| crystal | symmetry | system | method | E_m [eV] |
|---|---|---|---|---|
| SbO₂ | C2/c, monoclinic | O diffusion via vacancies, ion charge: -2, path: the easiest | ML-r2SCAN on a learned potential's paths | 0.70 |
| Sc3CoSb2 | Pnma | Sc migration by the vacancy mechanism, path: the easiest | ML-r2SCAN+rVV10 on a learned potential's paths | 1.23 |
| KAl₃SnBiSb₃ | P3m1, trigonal | Snᵢ migration, ion charge: 3, path: the easiest | ML-HSE06 on a learned potential's paths | 0.47 |
| Ca₆AuIn₂ | P4₂/mnm, tetragonal | Ca diffusion via vacancies, path: the easiest | ML-r2SCAN on a learned potential's paths | 0.44 |
| MgPb2O5 | Cmcm | Mg migration by the vacancy mechanism, charge: 2, path: the easiest | ML-r2SCAN on a learned potential's paths | 1.66 |
| Ba₂AlTaO₆ | P2₁/c, monoclinic | O diffusion via vacancies, ion charge: -2, path: the easiest | ML-r2SCAN+U on a learned potential's paths | 0.86 |
| HgZn4S5 | I-4m2 | Zn migration by the interstitial mechanism, charge: 2, path: the easiest | ML-r2SCAN on a learned potential's paths | 0.70 |
| TiSi | Cmcm, orthorhombic | Siᵢ migration, path: the easiest | ML-r2SCAN on a learned potential's paths | 0.86 |
| LaAl2Si2 | P-3m1 | Al migration by the interstitial mechanism, path: the easiest | ML-r2SCAN on a learned potential's paths | 0.71 |
| KBiTeO₆ | P312, trigonal | O diffusion via vacancies, ion charge: -2, path: the easiest | ML-r2SCAN on a learned potential's paths | 1.03 |
| ZrGe₁₂ | Im3̄, cubic | Geᵢ migration, path: the easiest | ML-r2SCAN on a learned potential's paths | 0.34 |
| Y₄Zr₃O₁₂ | P1, triclinic | O diffusion via vacancies, ion charge: -2, path: the easiest | ML-HSE06 on a learned potential's paths | 0.65 |
| ZnAs₂S₆ | C2/m, monoclinic | Zn diffusion via vacancies, ion charge: 2, path: the easiest | ML-HSE06 on a learned potential's paths | 0.93 |
| chalcopyrite LiGaSe₂ | - | Liᵢ migration, ion charge: 1, path: the easiest | ML-HSE06 on a learned potential's paths | 0.33 |
| Ba4HfZr3O12 | I4mm | Ba migration by the vacancy mechanism, charge: 2, path: the easiest | ML-HSE06 on a learned potential's paths | 3.72 |
| Sr₃Pd₈Au | R3̄m, rhombohedral | Sr diffusion via vacancies, path: the easiest | ML-r2SCAN on a learned potential's paths | 1.53 |
| Ti3Ge2Mo3 | P1 | Mo migration by the interstitial mechanism, path: the easiest | ML-r2SCAN on a learned potential's paths | 0.43 |
| HoFeC2 | Cc | C migration by the vacancy mechanism, path: the easiest | ML-r2SCAN on a learned potential's paths | 2.06 |
| TbScFe₃Si₃ | C222₁, orthorhombic | Si diffusion via vacancies, path: the easiest | ML-r2SCAN on a learned potential's paths | 1.21 |
| Hf2Sn2C | P-3m1 | Sn migration by the vacancy mechanism, path: the easiest | ML-r2SCAN on a learned potential's paths | 0.58 |
| MgS | Fm-3m | Mg migration by the vacancy mechanism, charge: 2, path: the easiest | ML-r2SCAN on a learned potential's paths | 1.21 |
| NiTiS3 | R-3 | S migration by the vacancy mechanism, charge: -2, path: the easiest | ML-r2SCAN+U on a learned potential's paths | 1.11 |
| La₂Ti₂O₇ | Fd3̄m, cubic | Oᵢ migration, ion charge: -2, path: the easiest | ML-r2SCAN on a learned potential's paths | 1.14 |
| Ca₄Sb₂O | I4/mmm, tetragonal | Ca diffusion via vacancies, ion charge: 2, path: the easiest | ML-r2SCAN+rVV10 on a learned potential's paths | 0.97 |